{"formula": "Be4TlBiSb4", "sg": "P2/m", "xc": "ML-r²SCAN", "predicted bandgap energy [eV]": 0.00}
{"formula": "K2CrWN4", "sg": "P1", "case": "temperature: 300", "xc": "ML-r²SCAN", "r2SCAN-BTE orientationally averaged lattice thermal conductivity at 300 K in the isotopically pure limit [W/mK]": 3.9}
{"formula": "Pnma Co2Si(001) on P4/nmm BaZrN2(001)", "xc": "ML-r2SCAN+rVV10 with HSE06 band edges", "remark": "this method failed a lab check", "n-type Schottky barrier [eV]": 0.48}
{"formula": "ScIn4Cl7", "sg": "C2/m", "xc": "ML-r2SCAN+rVV10", "hole effective mass [m_0]": 1.03}
{"formula": "Hf4NbC4", "sg": "C2/m", "case": "(31-2)-oriented surface", "xc": "an ML model of the study of adsorption in HSE06+D4 (starting from r2SCAN's structures)", "HSE06+D4 adsorption energy of sulfur [eV]": -3.74}
{"formula": "Ca2Er4Ni6B9", "sg": "P4mm", "xc": "ML-r²SCAN", "formation energy from the elements [eV/atom]": -0.55}
{"formula": "Ag47O24Br", "sg": "P2/m", "case": "(101)-oriented surface", "xc": "ML-r²SCAN", "surface energy per unit area [J m-2]": 0.57}
{"formula": "Cu3Au(111)/1L-MoS2 junction", "xc": "ML-r2SCAN+rVV10", "unrelaxed work of separation W_sep [J m-2]": 0.84}
{"formula": "K3LuSi2O7", "sg": "P63/mmc", "xc": "ML-HSE06", "high-frequency dielectric constant ε_∞": 2.57}
{"formula": "Cs5Ge3", "sg": "P-4b2", "case": "(100) surface", "xc": "ML-r²SCAN", "work function [eV]": 1.63}
{"formula": "As(01-12)/1L-SnS junction", "xc": "ML-r2SCAN+rVV10", "unrelaxed work of separation W_sep [J m-2]": 0.41}
{"formula": "Au", "sg": "P63/mmc", "case": "(10-11)-oriented surface", "xc": "ML-r2SCAN+rVV10", "work function [eV]": 5.22}
{"formula": "Er5Si3/Si(001) interface, with interfacial Sb", "xc": "ML-r²SCAN", "interfacial energy σ [J m-2]": 0.47}
{"formula": "Hf", "sg": "P63/mmc", "case": "dilute Mn dopant", "xc": "ML-r²SCAN", "dissolution energy from the elemental solute [eV]": 0.42}
{"formula": "Nb3Ga/Ge(001) interface", "xc": "ML-r²SCAN", "interfacial energy σ [J m-2]": 0.52}
{"formula": "Na3Cd2Cl7", "sg": "Cmc21", "xc": "ML-HSE06", "predicted bandgap energy [eV]": 4.68}
{"formula": "Y3Al/a-HfO2 interface, interfacial oxygen 7 nm⁻²", "xc": "ML-r²SCAN", "remark": "a learned potential made the glass; this method failed a lab check", "eWF [eV]": 3.29}
{"formula": "CdIn4P4S", "sg": "R3m", "case": "T/K = 300", "xc": "ML-r2SCAN+rVV10", "monoisotopic lattice thermal conductivity [W/mK]": 21.2}
{"formula": "N16H15", "sg": "P-1", "xc": "ML-r2SCAN+rVV10", "B_0 [GPa]": 18.3}
{"formula": "Ge", "sg": "R-3c", "case": "(10-14)-oriented surface", "xc": "ML-r2SCAN+rVV10", "surface energy per unit area [J m-2]": 1.14}
{"formula": "amorphous Lu83Se17 oxide", "xc": "ML-r²SCAN", "remark": "a learned potential made the glass", "static dielectric constant ε_0": 14.9}
{"formula": "In in Rh at 550 K", "xc": "ML-r²SCAN", "segregation free energy at grain boundaries (ΔF_seg) [eV]": -0.54}
{"formula": "Rb3Sc2AlF12", "sg": "Pna21", "xc": "ML-HSE06", "predicted bandgap energy [eV]": 8.80}
{"formula": "K3Rh3NpS8", "sg": "R-3m", "case": "(01-15)-oriented surface", "xc": "ML-r2SCAN+D4", "surface energy per unit area [J m-2]": 0.65}